# A fitted model's guesses for materials that may not exist (not calculations)

Crystal, Symmetry, Method, Remark, Highest zone-center phonon [cm⁻¹]
Sr2Ca4Se9, P-1, ML-r2SCAN+rVV10, without LO-TO splitting, 251
Pa2Nb2ZnP4O21, C2/m, ML-r²SCAN, without LO-TO splitting, 1183
Al2GeO4, Pnma, ML-r2SCAN+U, without LO-TO splitting, 858
Cs2Sc2ZrSe6, C2/m, ML-r2SCAN+rVV10, without LO-TO splitting, 271
Si2S, P43212, ML-r²SCAN, without LO-TO splitting, 537
Ba3La4O9, R3, ML-HSE, without LO-TO splitting, 590
KRb3B4Cl12F4, P2_1, ML-r²SCAN, without LO-TO splitting, 1115
K3SbSe3, P1, ML-r2SCAN+rVV10, without LO-TO splitting, 223
Nb7In7Si3P2O32, C2/m, ML-r²SCAN, without LO-TO splitting, 1156
Li3NbO6, P1, ML-r²SCAN, without LO-TO splitting, 1012
Li2GeS3, Cmc2_1, ML-r2SCAN+rVV10, without LO-TO splitting, 457
I-Cu2WSe4, -, ML-r2SCAN+rVV10, without LO-TO splitting, 306
KBaCeMn2CO9, P63/mmc, ML-r²SCAN, without LO-TO splitting, 1315
LiMg3Nb2WO12, P1, ML-r²SCAN, without LO-TO splitting, 897
PbAl2O(BO3)2, R-3c, ML-r2SCAN+rVV10, without LO-TO splitting, 1353
CsRa2HfReN6, P-1, ML-r²SCAN, without LO-TO splitting, 1022